Neural-network predictions for known or invented materials.

Task: estimate the ML-r²SCAN+rVV10 result for Mg₂Pb₂AsP₃ (C2, no. 5).
Answer: formation energy from the elements -0.22 eV per atom

Q: What does ML-r²SCAN+rVV10 give for Ta₄Mo₁₀P₇S₁₄ (P2/m, no. 10)?
A: The predicted energy band gap is 0.00 eV.

Task: estimate the ML-r²SCAN with hybrid band edges result for a film of a-Hf₀.₉Ta₀.₁O₁.₄₉P₀.₃₇ on 1L WS₂ (remark: a learned potential made the glass; this method failed a lab check).
Answer: conduction band offset (insulator relative to the semiconductor) 1.47 eV

Task: estimate the ML-r²SCAN+rVV10 result for a-Ge₀.₀₈Si₀.₁₆Te₀.₇₆ (remark: a learned potential made the glass).
Answer: density 4.97 g/cm³

Task: estimate the ML-hybrid DFT (HSE06) result for a native calcium interstitial in Ca₂Si (dicalcium silicide) (Pnma, no. 62) (remark: further charges may be stable).
Answer: (1+/0) level relative to the valence band maximum 0.68 eV

Q: What does ML-r²SCAN+rVV10 give for amorphous silicon aluminum zirconium oxynitride (Al/(Si+Al+Zr) = 0.22, Zr/(Si+Al+Zr) = 0.22, N/(N+O) = 0.11) (remark: a learned potential made the glass)?
A: The density is 3.19 g/cm³.

Q: What does ML-r²SCAN+rVV10 with HSE06 band edges give for carbon incorporated on the antimony sublattice in SrLaSbTe (R3m, no. 160) (remark: further charges may be stable)?
A: The (0/1−) level relative to the valence band maximum is 0.16 eV.

Task: estimate the ML-RPBE result for the (114) surface of MnPd₇Sb₂Te₂ (I4/mmm, no. 139).
Answer: RPBE ΔE_ads(*N) 1.39 eV

Task: estimate the ML-hybrid DFT (HSE06) result for Na₄IrO₄ (I4/m, no. 87).
Answer: optical permittivity ε_opt 3.42

Q: What does ML-r²SCAN+rVV10 give for a Sn(100)/Co2Si-type Ni₂Si(101) stack (remark: this method failed a lab check)?
A: The ideal work of separation is 2.17 J/m2.

Q: What does ML-DFT (r2SCAN) give for ZnHfPdCu (F4̄3m, no. 216)?
A: The plasma frequency is 5.26 eV.

Task: estimate the ML-r²SCAN+rVV10 result for the (102) surface of Ti6Nb4GaGe3 (P1).
Answer: E_surf 2.36 J/m2

Q: What does an ML model of a learned potential give for amorphous Sb19Ga8Se73?
A: The density is 4.87 g/cm³.

Q: What does ML-r²SCAN+rVV10 give for monolayer BiOBr on VSe2?
A: The unrelaxed work of separation W_sep is 0.24 J/m2.

Q: What does ML-r²SCAN+rVV10 with HSE06 band edges give for SiO₂(100) (P4₃2₁2) on orthorhombic Ba₂ZnSb₂(010)?
A: The valence band offset (film relative to the substrate) is -4.62 eV.

Task: estimate the ML-DFT (r2SCAN) result for a neutral Ga vacancy in Ca4Ga2Si2O11 (C2) (Ga-rich).
Answer: formation energy 8.65 eV

Task: estimate the ML model of a learned potential result for amorphous aluminum silicon lanthanum oxynitride (Si/(Al+Si+La) = 0.36, La/(Al+Si+La) = 0.26, N/(N+O) = 0.1).
Answer: density 3.82 g/cm³

Task: estimate the ML-DFT (r2SCAN) result for Sr₂YTaO₆ (strontium yttrium tantalate) (P1, no. 1).
Answer: predicted energy band gap 4.42 eV

Task: estimate the ML-r²SCAN+rVV10 result for the hexagonal Cr₂AlC(101̄0)/trigonal SiO₂(101̄1) interface, fit 3 (remark: this method failed a lab check).
Answer: ideal work of separation 1.89 J/m2

Q: What does ML-r²SCAN with HSE06 band edges give for Sb on Rh's site in SrCuRhS3 (P-31m) (remark: further charges may be stable)?
A: The (0/1−) level relative to the valence band maximum is 1.21 eV.

Task: estimate the ML-DFT (r2SCAN) result for one germanium and one rhodium atom with their lattice sites swapped in YRhGe₃ (Cmmm, no. 65) (charge: 0).
Answer: formation energy of a close antisite pair 1.38 eV

Q: What does ML-r²SCAN+U and HSE06 give for VOF (P21/c)?
A: The optical permittivity ε_opt is 4.00.

Q: What does ML-r²SCAN+rVV10 with HSE06 band edges give for tetragonal InGaAs₂(100) [zincblende (110)] on orthorhombic P(010)?
A: The valence band offset (film relative to the substrate) is -0.32 eV.

Q: What does ML-HSE06 + spin-orbit coupling give for In0.3125Ga0.6875As0.0625Sb0.9375/In0.125Al0.375Ga0.5Sb on GaSb(001) (remark: this method failed a lab check)?
A: The valence band offset (first layer relative to the second layer) is 0.18 eV.

Task: estimate the ML-DFT (r2SCAN) result for Zn₂GeO₄ (zinc germanate) (Pnma, no. 62) (at 300 kelvin).
Answer: κ_lat without phonon-isotope scattering 10.9 W m⁻¹ K⁻¹

Q: What does ML-DFT (r2SCAN) give for a neutral germanium vacancy in Mn₁₃Ge₂ (P3̄m1, no. 164) (Ge-rich limit)?
A: The formation energy is 1.91 eV.

Q: What does ML-hybrid DFT (HSE06) give for a neutral sulfur vacancy in Be₃Hg₂S₅ (Ccc2, no. 37) (S-rich limit)?
A: The formation energy is 1.72 eV.

Task: estimate the ML-r²SCAN+rVV10 with HSE06 band edges result for As(0001)/1L BiOI (remark: this method failed a lab check).
Answer: Schottky barrier height for electrons -0.18 eV

Q: What does ML-r²SCAN+rVV10 give for a-Ca₀.₅₃Al₀.₄₇O₁.₂₃₅ (remark: a learned potential made the glass)?
A: The ΔE_form is -3.25 eV per atom.

Q: What does ML-DD-RSH-CAM give for O vacancy in La2Ge2O5S2 (I4/mmm) (remark: further charges may be stable)?
A: The (1+/0) level relative to the valence band maximum is 1.66 eV.

Task: estimate the ML-r²SCAN+rVV10 result for C₁₀H₁₄Cl₄ (P2₁, no. 4) (remark: without LO-TO splitting).
Answer: top zone-centre optical mode 3149 cm-1

Q: What does ML-r²SCAN with HSE06's shift give for amorphous Na27Zn27Si26Ba20 oxide (remark: a learned potential made the glass; this method failed a lab check)?
A: The predicted Tauc-plot optical bandgap is 3.98 eV.